Values estimated by a neural network for materials that may not exist

When Ga8 In6 La3 Sr1 (P4mm) is calculated with ML-r2SCAN, the (ρλ)_max (worst transport axis) is 54 ×10⁻¹⁶ Ω m².

We ran ML-r2SCAN shifted to the HSE06 gap on Rb3H6TeO6Br3 (R-3c) and found that its refractive index at 589 nm (E ⊥ c) is 1.67.

When a Te self-interstitial in Mg1 Te4 Zn3 (I-42m) (growth conditions most conducive to defect formation) is calculated with ML-r2SCAN with HSE06 band edges (remark: further charges may be stable), the ΔEf(q = 0) with the Fermi energy at the VBM is 2.21 eV.

We ran ML-r2SCAN on Cu2 Mg1 Sn1 (P6₃/mmc) and found that its imaginary part of the interband dielectric function at 5 eV is 5.41.

When SrGeSe2 (Pmc21) is calculated with ML-r2SCAN and r2SCAN+rVV10, the ωLO,max is 264 1/cm.

We ran ML-r2SCAN on In3 Ni1 Pd2 Sc3 (P-62m) and found that its cohesive energy per atom is 4.28 eV per atom.

When amorphous B₅₈Al₄₂ (mass density 2.154 g cm⁻³) is calculated with ML-r2SCAN+rVV10 (remark: a learned potential made the glass), the avg. bond length is 2.036 Å.

We ran ML-r2SCAN+rVV10 shifted to the HSE06 gap on Na4LiCl5 (R-3m) and found that its η_max of an ideal 0.5 μm thick solar cell (direct transitions only) is 0.0 %.

When Ge1 Hf1 O6 Pb2 (R3m) is calculated with ML-r2SCAN, the SOC-corrected cohesive energy is 5.14 eV per atom.

We ran ML-r2SCAN on Zr22Ti11Au15 (P-31m) and found that its R(450 nm) is 54.6 %.

We ran ML-r2SCAN on Fe3Ni2Pt2 (C2/m) and found that its spin polarization of the current is 67 %.

When Mn3 O8 Sr2 (Cmce) is calculated with ML-r2SCAN+U, the TD derived from the average phonon frequency is 703 K.

When Ca7 N6 Sn1 (Ibam) (temperature: 300 K) is calculated with ML-r2SCAN, the lattice thermal conductivity along the c axis is 2.53 W/(m·K).

We ran ML-r2SCAN+rVV10 on LaYSe2F2 (R-3m) and found that its lower limit of lattice thermal conductivity is 0.711 W/(m·K).

We ran ML-r2SCAN on La1 Mg1 Sb1 (Pnma) and found that its imaginary part of the dielectric function at 633 nm is 12.8.

We ran ML-r2SCAN on a neutral N vacancy in Sc3CuN (Pm-3m) and found that its net moment change per monovacancy (ΔM_vac) is 0.004 μ_B.